{"formula": "amorphous Fe58Ni23B12Si7", "xc": "ML-r2SCAN meta-GGA", "remark": "a learned potential made the glass", "formation energy E_f [eV/atom]": -0.03}
{"formula": "Cs3Be2F8", "sg": "R-3m", "xc": "ML-r2SCAN meta-GGA", "bulk modulus B [GPa]": 24.6}
{"formula": "SrPtZn(201) slab", "sg": "Pnma", "xc": "ML-DFT-LDA", "WF [eV]": 3.16}
{"formula": "Sr3Hf2O7", "sg": "Pbcn", "case": "neutral strontium vacancy defect, Sr-rich growth conditions", "xc": "ML-r2SCAN meta-GGA", "ΔEf [eV]": 8.95}
{"formula": "Ti9Te16", "sg": "P2/m", "xc": "ML-HSE06 hybrid DFT", "estimated band gap Eg [eV]": 0.00}
{"formula": "AgGaCl4(102) slab", "sg": "I212121", "xc": "ML-RPBE", "RPBE adsorption energy of CO [eV]": -0.22}
{"formula": "FeAsO3", "sg": "C2/m", "xc": "ML-r2SCAN meta-GGA", "high-frequency dielectric constant ε∞": 4.32}
{"formula": "V4Ru5Cu(113) slab", "sg": "P4/mmm", "xc": "ML-r2SCAN meta-GGA", "surface energy σ [J m-2]": 2.76}